Machine-learning estimates, not calculations

alpha-Al₂O₃, pair made of Li substituting for Al and Hf substituting for Al (Li_{Al}–Hf_{Al}); surrogate HSE06; E_bind for Hf_{Al}⁺¹ + Li_{Al}⁰ → (Hf_{Al}-Li_{Al})⁺¹ (isolated defects minus complex) 0.62 eV
monoclinic HfO₂, pair made of an interstitial F atom and Re substituting for Hf (Fᵢ–Re_{Hf}); surrogate HSE06; E_bind for Re_{Hf}⁺³ + Fᵢ⁻¹ → (Re_{Hf}-Fᵢ)⁺² (isolated defects minus complex) 0.83 eV
4H-SiC (space group P63mc), Mo on Si's site next to interstitial C; ML-HSE06; E_bind for Mo_{Si}⁺¹ + Cᵢ⁰ → (Mo_{Si}-Cᵢ)⁺¹ (isolated defects minus complex) 1.73 eV